Surrogate-model predictions

Q: What does ML-predicted r²SCAN+rVV10 give for Fm-3m MnSe(100) on P-43m Cu3VS4(100)?
A: The ideal work of separation is 1 J/m².

Q: What does ML-predicted r²SCAN+rVV10 give for the NiMnSb (110)/Rb2PtCl6 (110) interface (remark: this method failed a lab check: work of separation)?
A: The ideal work of separation is 1.14 J/m².

Task: estimate the ML-predicted r²SCAN+rVV10 result for Pm-3m TbZn(100) on Pmmn Cu3Al(001).
Answer: ideal work of separation 2.97 J/m²

Task: estimate the ML-predicted r²SCAN+rVV10 result for Pm-3m TbHg(111) on C2/m NbAs2(20-1).
Answer: ideal work of separation 2.5 J/m²

Q: What does ML-predicted r²SCAN+rVV10 give for the cubic ZrO2 (110)/AlAs (110) interface?
A: The ideal work of separation is 1.29 J/m².

Q: What does ML-predicted r²SCAN+rVV10 give for C2221 BaNb2O6(010) on Cmcm BaCu4S3(010)?
A: The ideal work of separation is 0.69 J/m².

Task: estimate the ML-predicted r²SCAN+rVV10 result for the Ac (111)/BaNb4O6 (001) interface.
Answer: ideal work of separation 1.99 J/m²

Q: What does ML-predicted r²SCAN+rVV10 give for Pt(111) on ZrN(110) (rock salt structure) (remark: this method has passed no lab check, and failed one on pairs that react)?
A: The ideal work of separation is 3.96 J/m².